trigonal Zr7Nb15Si7B (space group P31m) by ML-DFT-r2SCAN -> plasma energy 2.45 eV
tetragonal GdRe4Si2 (space group P4_2/mnm) by ML-DFT-r2SCAN -> plasma energy 3.15 eV
RuAuSb6 (space group C2/m) by ML-r²SCAN+rVV10 -> plasma energy 2.32 eV
orthorhombic Zr3Cr2Sc6 (space group Pmmn) by ML-DFT-r2SCAN -> plasma energy 1.59 eV
orthorhombic HfAuGaGe (space group Pmmm) by ML-DFT-r2SCAN -> plasma energy 6.18 eV
hexagonal Pa3Tc2PtGe3 (space group P-6) by ML-r²SCAN, from the Fermi surface -> average plasma frequency 1.78 eV
orthorhombic La2Ga2V (space group Cmcm) by ML-DFT-r2SCAN -> plasma energy 1.85 eV
tetragonal Nb2Rh9Ga (space group P4/mmm) by ML-DFT-r2SCAN -> plasma energy 4.80 eV
rhombohedral V8Nb (space group R-3m) by ML-DFT-r2SCAN -> plasma energy 4.51 eV
YGaSn2 (space group I4/mmm) by ML-DFT-r2SCAN -> plasma energy 5.29 eV
orthorhombic Er2Ir2Pb (space group Cmmm) by ML-DFT-r2SCAN -> plasma energy 4.71 eV
cubic Pd3Al (space group Pm-3n) by ML-r²SCAN, from the Fermi surface -> average plasma frequency 4.65 eV